Approximate values from a learned model for known or invented materials (not first-principles results).

Within ML-r²SCAN with HSE06's shift, amorphous Si45C26Na20Zr9 oxide (remark: a learned potential made the glass; this method failed a lab check) is found to have an estimated E$_{Tauc}$ of 5.91 eV.
amorphous C17Sb30Se28Te25 was studied in ML-r²SCAN with HSE06's shift (remark: a learned potential made the glass; this method failed a lab check), where its estimated E$_{Tauc}$ equals 1.08 eV.
Within ML-r²SCAN with HSE06's shift, a-Ga$_{50}$Ge$_{23}$Sb$_{14}$S$_{13}$ (remark: a learned potential made the glass; this method failed a lab check) is found to have an estimated E$_{Tauc}$ of 0.56 eV.
Within ML-r²SCAN with HSE06's shift, amorphous Ge56Se44 (remark: a learned potential made the glass; this method failed a lab check) is found to have an estimated E$_{Tauc}$ of 0.64 eV.
Within ML-r²SCAN with HSE06's shift, amorphous Si11Se70Te19 (remark: a learned potential made the glass; this method failed a lab check) is found to have an estimated E$_{Tauc}$ of 1.13 eV.
Within ML-r²SCAN with HSE06's shift, amorphous W49Nb34C17 oxide (remark: a learned potential made the glass; this method failed a lab check) is found to have an estimated E$_{Tauc}$ of 4.01 eV.
Within ML-r²SCAN with HSE06's shift, amorphous Si83B17 oxynitride with 51% N (remark: a learned potential made the glass; this method failed a lab check) is found to have an estimated E$_{Tauc}$ of 5.03 eV.
Within ML-r²SCAN with HSE06's shift, a-Lu$_{2}$O$_{3}$-Ta$_{2}$O$_{5}$-Ga$_{2}$O$_{3}$ (molar ratio 62:32:6) (remark: a learned potential made the glass; this method failed a lab check) is found to have an estimated E$_{Tauc}$ of 5.00 eV.
Within ML-r²SCAN with HSE06's shift, a-ZrO$_{2}$-SiO$_{2}$-Nb$_{2}$O$_{5}$ (molar ratio 48.6:43.2:8.1) (remark: a learned potential made the glass; this method failed a lab check) is found to have an estimated E$_{Tauc}$ of 4.70 eV.
Within ML-r²SCAN with HSE06's shift, amorphous Al41B23Mg21Si15 oxynitride with 6% N (remark: a learned potential made the glass; this method failed a lab check) is found to have an estimated E$_{Tauc}$ of 5.82 eV.
a-HfO$_{2}$-Lu$_{2}$O$_{3}$-Ta$_{2}$O$_{5}$-La$_{2}$O$_{3}$ (molar ratio 83:11.1:2.9:2.9) was studied in ML-r²SCAN with HSE06's shift (remark: a learned potential made the glass; this method failed a lab check), where its estimated E$_{Tauc}$ equals 5.30 eV.
a-Al$_{2}$O$_{3}$-MgO (31.9 mol% MgO, balance Al$_{2}$O$_{3}$) was studied in ML-r²SCAN with HSE06's shift (remark: a learned potential made the glass; this method failed a lab check), where its estimated E$_{Tauc}$ equals 5.26 eV.
amorphous Ti35Te45Se20 was studied in ML-r²SCAN with HSE06's shift (remark: a learned potential made the glass; this method failed a lab check), where its estimated E$_{Tauc}$ equals 1.31 eV.
Within ML-r²SCAN with HSE06's shift, a-S$_{52}$As$_{48}$ (remark: a learned potential made the glass; this method failed a lab check) is found to have an estimated E$_{Tauc}$ of 1.85 eV.
Within ML-r²SCAN with HSE06's shift, glassy B0.52Si0.48OxNy (N/(N+O) = 0.26) (remark: a learned potential made the glass; this method failed a lab check) is found to have an estimated E$_{Tauc}$ of 5.50 eV.
Within ML-r²SCAN with HSE06's shift, a-Te$_{72}$Si$_{20}$Ge$_{8}$ (remark: a learned potential made the glass; this method failed a lab check) is found to have an estimated E$_{Tauc}$ of 0.86 eV.